Surrogate-model predictions

Q: What does ML-r2SCAN+rVV10 give for the P42/mnm CoF2 (110)/I4/mmm Na4OI2 (001) interface?
A: The work of separation is 0.46 J m⁻².

Q: What does ML-r2SCAN+rVV10 give for the Fm-3m Ir (100)/Cmcm HfGe2 (010) interface?
A: The work of separation is 5.33 J m⁻².

Q: What does ML-r2SCAN+rVV10 give for a Bi (0001) coating on B-ended CuAl2-structured Mo2B (001) (remark: this method has passed no lab check, and failed one on pairs that react)?
A: The work of separation is 1.12 J m⁻².

Task: estimate the ML-r2SCAN+rVV10 result for the F-43m GaP (110)/F-43m Li2AgSb (110) interface.
Answer: work of separation 0.84 J m⁻²

Task: estimate the ML-r2SCAN+rVV10 result for P63/mcm Sc5Ge3(10-10) on P63/mmc Pt2Si3(10-10).
Answer: work of separation 3.06 J m⁻²

Task: estimate the ML-r2SCAN+rVV10 result for Imma BaAg2(112) on Fm-3m HoTe(100).
Answer: work of separation 1.11 J m⁻²

Q: What does ML-r2SCAN+rVV10 give for the P63/mmc Cd (0001)/Fm-3m Ag (111) interface?
A: The work of separation is 1.67 J m⁻².

Q: What does ML-r2SCAN+rVV10 give for the Cmcm HfGe2 (010)/F-43m GaP (100) interface (remark: this method failed a lab check: work of separation)?
A: The work of separation is 2.33 J m⁻².